Within ML-DFT (r2SCAN), monoclinic V5Mn4Zn in Pm is found to have a hydrostatic bulk modulus of 88 GPa.